Rough figures, taken from calculations and perturbed at random.

The approximate r2SCAN prediction for the migration barrier (within the (0 0 1) plane) of interstitial fluorine (F$_{\mathrm{i}}$) diffusion in wurtzite BeO (charge state -1) is about 0.38 eV.
In the case of interstitial sulfur (S$_{\mathrm{i}}$) diffusion in tetragonal OSn (charge state 0), the migration barrier (within the (0 0 1) plane) from approximate r2SCAN is about 0.78 eV.
Next is interstitial molybdenum (Mo$_{\mathrm{i}}$) diffusion in bulk 2H-Se$_2$W (charge state +1, unpaired electrons: 5), where approximate r2SCAN puts the migration barrier (within the (0 0 1) plane) at 0.80 eV.
With the approximate r2SCAN functional, the migration barrier (along [0 1 0]) for interstitial nitrogen (N$_{\mathrm{i}}$) diffusion in ordered crystalline GaInO$_4$Zn (charge state -1) works out to about 0.6 eV.
Based on approximate HSE06, the migration barrier (in all three dimensions) for interstitial hydrogen (H$_{\mathrm{i}}$) diffusion in AsGa (charge state -1) is estimated at 0.6 eV.
Modelling Fe migration by the interstitial mechanism in HfO2 (P21/c, monoclinic, charge +3, unpaired electrons: 3) (remark: If the spin changes on the way, to 5 unpaired electrons, the barrier in r2SCAN could be as low as 3.09 eV; If the spin changes on the way, to 5 unpaired electrons, the barrier in HSE06 could be as low as 2.86 eV) with approximate r2SCAN, one finds that the migration barrier (in all three dimensions) is 3.24 eV.
If approximate HSE06 is used for O migration by the vacancy mechanism in CaF2 (Fm-3m, fluorite-type, on F's site, paired with a vacancy of F, charge 0), the resulting migration barrier (in all three dimensions) is 0.58 eV.
For a system consisting of interstitial indium (In$_{\mathrm{i}}$) diffusion in monoclinic O$_2$Zr (charge state +1), the approximate r2SCAN migration barrier (within the (1 0 0) plane) is 2.19 eV.
Estimated migration barrier (along [1 0 0]) for interstitial indium (In$_{\mathrm{i}}$) diffusion in ordered ferroelectric HfO$_4$Zr (charge state +3) (remark: r2SCAN's barrier changed by +0.40 eV from the smaller supercell to the larger, so it may not be converged in the cell's size) (approximate r2SCAN): 2.83 eV.
Based on approximate HSE06, the migration barrier (within the (0 0 1) plane) for interstitial oxygen (O$_{\mathrm{i}}$) diffusion in hexagonal BN (charge state -2) is estimated at 0.1 eV.
The approximate HSE06 value of the migration barrier (in all three dimensions) for interstitial gold (Au$_{\mathrm{i}}$) diffusion in anatase O$_2$Ti (charge state +1) is about 0.82 eV.
Approximate r2SCAN | interstitial antimony (Sb$_{\mathrm{i}}$) diffusion in rutile GeO$_2$ (charge state +3) | migration barrier (in all three dimensions) | 2.53 eV
For Pd migration by the vacancy mechanism in TaC (Fm-3m, rock-salt, on Ta's site, paired with a vacancy of Ta) (remark: The lowest form has the vacancy as far from the guest as the definition allows, so they may repel, and be kept together only by the definition), approximate r2SCAN gives the migration barrier (in all three dimensions) as about 3.8 eV.
The approximate r2SCAN prediction for the migration barrier (within the (0 0 1) plane) of Cl migration by the vacancy mechanism in BeO (P63mc, wurtzite, on O's site, paired with a vacancy of O, charge +1) (remark: At the highest saddle the closed shell isn't the lowest electronic state) is 4.83 eV.
